Neither calculated nor measured, every value below is a machine-learned model's estimate of what the named method would find. Some random noise has been added.

For the first-neighbour pair formed by Ti at a site normally held by Si and one W atom in an interstitial position in Si, the association energy (energy released on pairing, with all species neutral) expected from ML-estimated HSE06 is 1.6 eV.
The value we adopt for the ML-estimated HSE06 pair stabilization energy (energy saved by combining two neutral defects into a neutral complex) of the Al interstitial with interstitial Pt as its nearest neighbour in germanium is 0.9 eV.
With ML-estimated HSE06, the pair binding energy for a defect pair in Si with the Na_Si substitutional defect next to a single Zr atom replacing Si (remark: all defects neutral) is 2.59 eV.
Our ML-estimated HSE06 estimate of the pair binding energy (energy of the isolated neutral defects minus that of the neutral pair) for substitutional Re on the Ge site as a nearest neighbour of the Na_i defect in Ge (Fd-3m) is about 1.2 eV.
With ML-estimated HSE06, the pair binding energy (neutral charge states, negative if unbound) for Sn on the Ge sublattice in the first coordination shell of substitutional Sc on the Si site in SiGe is 0.44 eV.
Within ML-estimated HSE06, the binding energy (neutral pair relative to its separate neutral parts, positive if bound) for Be occupying one Si site next to substitutional Cr in Si comes to about 0.89 eV.
Evaluating the binding energy (energy released when two neutral defects form a neutral pair) for an interstitial Ni atom as a nearest neighbour of Al on a host lattice site in Ge with ML-estimated HSE06 gives 1.28 eV.
With the ML-estimated HSE06 functional, the binding energy for the nearest-neighbour configuration of Pd on the Si sublattice and Zr substituting for Si in SiGe, ordered as zinc blende (the real alloy is random) (remark: all defects neutral) works out to 1.22 eV.
Q: What is the ML-estimated HSE06 binding energy (drop in energy from two distant neutral defects to one neutral pair) for a pair of adjacent defects in silicon comprising the N_Si substitutional defect and interstitial Hf? A: 2.88 eV.
Density functional theory with ML-estimated HSE06 puts the trap binding energy (last interstitial only, all species neutral, positive if trapped) for the defect in Ge made by adding Mo at an interstitial site to the P2V complex at 3.6 eV.
The ML-estimated HSE06 prediction for the binding energy of Na on the Ge sublattice and one Sn atom in place of a host Ge atom side by side in SiGe, ordered as zinc blende (the real alloy is random) (remark: all defects neutral) is about 0.69 eV.
Estimated full dissociation energy (cost of separating the cluster into a vacancy and individual dopants, all neutral) for a dopant-vacancy complex of composition B2AlV in germanium (ML-estimated HSE06): about 0.4 eV.
The ML-estimated HSE06 value of the sequential binding energy (energy with which the preformed neutral cluster holds one further neutral interstitial) for the P3V cluster in silicon with Ni at an interstitial site attached is 3.35 eV.
